Machine-learning estimates, not calculations

Crystal; Theory; Remark; Result
Pm-3m TmTl(110) on Fm-3m Th(100); ML-predicted r2SCAN+rVV10; -; interface separation energy 2.02 J/m2
CaAg (111) grown on polar orthorhombic ZrO2 (110); ML-predicted r2SCAN+rVV10; this method failed a lab check: work of separation; interface separation energy 1.9 J/m2
R-3m CsICl2(12-32) on I-42d AgGaSe2(110); ML-predicted r2SCAN+rVV10; -; interface separation energy 0.25 J/m2
SnO2 (110) grown on CdF2 (110); ML-predicted r2SCAN+rVV10; -; interface separation energy 1.36 J/m2
I41/amd Sn(101) on P-31m Ta2N(11-2-1); ML-predicted r2SCAN+rVV10; -; interface separation energy 2.39 J/m2
Li2Se (110) grown on Lu2WO6 (001); ML-predicted r2SCAN+rVV10; -; interface separation energy 1.01 J/m2
PdGa (100) grown on PbS (100); ML-predicted r2SCAN+rVV10; this method failed a lab check: work of separation; interface separation energy 0.9 J/m2
Po (100) grown on BaZrO3 (100); ML-predicted r2SCAN+rVV10; this method failed a lab check: work of separation; interface separation energy 0.58 J/m2
BaSnO3 (100) grown on GaP (110); ML-predicted r2SCAN+rVV10; -; interface separation energy 1.23 J/m2
Pm-3n V3Ge(110) on P21/m TiS3(10-1); ML-predicted r2SCAN+rVV10; this method failed a lab check: work of separation; interface separation energy 4.79 J/m2
P4/mmm FePd(101) on C2/m Gd3BiO3(100); ML-predicted r2SCAN+rVV10; this method failed a lab check: work of separation; interface separation energy 2.11 J/m2
P63/mmc C(0001) on Pbcn V2C(111); ML-predicted r2SCAN+rVV10; -; interface separation energy 1.46 J/m2
C2/c Ta2O5(110) on F-43m AlP(110); ML-predicted r2SCAN+rVV10; -; interface separation energy 0.87 J/m2
LaCd (110) grown on Cu3NbSe4 (100); ML-predicted r2SCAN+rVV10; this method failed a lab check: work of separation; interface separation energy 1.44 J/m2
FeAl3Si2 (100) grown on TeO3 (11-20); ML-predicted r2SCAN+rVV10; this method failed a lab check: work of separation; interface separation energy 5.26 J/m2
Ni3S2 (10-11) grown on LiBr (110); ML-predicted r2SCAN+rVV10; this method failed a lab check: work of separation; interface separation energy 0.31 J/m2
YGa2 (10-11) grown on MoP (10-11); ML-predicted r2SCAN+rVV10; -; interface separation energy 2.66 J/m2
Cmc21 WP2(010) on Fm-3m SrO(100); ML-predicted r2SCAN+rVV10; this method failed a lab check: work of separation; interface separation energy 0.61 J/m2
CoSi (100) grown on ZnP2 (001); ML-predicted r2SCAN+rVV10; this method failed a lab check: work of separation; interface separation energy 1.49 J/m2
Bi(0001) on MoN(10−11) (δ-MoN structure); ML-predicted r2SCAN+rVV10; this method has passed no lab check, and failed one on pairs that react; work of interfacial separation per unit area 1.39 J/m2
InGaSb2 (001) [zincblende (100)] grown on ZnSe2 (100); ML-predicted r2SCAN+rVV10; -; interface separation energy 0.61 J/m2
ZrIr3 (110) grown on Ti2O (0001); ML-predicted r2SCAN+rVV10; -; interface separation energy 6.24 J/m2
hexagonal C (0001) grown on BiF3 (100); ML-predicted r2SCAN+rVV10; this method failed a lab check: work of separation; interface separation energy 0.29 J/m2
As (0001) grown on IrO2 (110); ML-predicted r2SCAN+rVV10; -; interface separation energy 1.26 J/m2